Estimates, from a fitted model

Ba3InP3 (room temperature) — ML-estimated effective mass of electrons: 0.85 m₀